Estimates for ideal, clean interfaces

YNi₂(111) on top of LaMg(111) / ML-r²SCAN+rVV10 / separation work: 2.58 J m-2
HfTe₅(010) on top of BaZnOS(011) / ML-r²SCAN+rVV10 (remark: this method failed a lab check: work of separation) / separation work: 0.38 J m-2
Al(110) on top of SrF₂(110) / ML-r²SCAN+rVV10 (remark: this method failed a lab check: work of separation) / separation work: 0.62 J m-2
Li(110) on top of MoN(0001) / ML-r²SCAN+rVV10 (remark: this method has passed no lab check, and failed one on pairs that react) / ideal work of separation (W_sep): 3.32 J m-2
Fm-3m TaN(100) on P3121 IrGe4(10-11) / ML-r²SCAN+rVV10 / separation work: 2.02 J m-2
Mo₃B₂(110) on top of IrSi(101) / ML-r²SCAN+rVV10 / separation work: 4.82 J m-2
Mg(0001) on SiO2(111) (α-cristobalite structure) / ML-r²SCAN+rVV10 (remark: this method failed a lab check: a work of adhesion's change between two substrates) / ideal work of separation (W_sep): 0.86 J m-2
hexagonal CdS(112̄0) on top of LaOF(100) / ML-r²SCAN+rVV10 / separation work: 0.56 J m-2